Learned estimates of DFT results for possibly hypothetical materials (not simulated directly):

Sc5Pd4Pt [P4/mmm], Pt and Pd on each other's sites, charge: 0
functional: ML-r²SCAN
energy to exchange two nearby atoms: 0.01 eV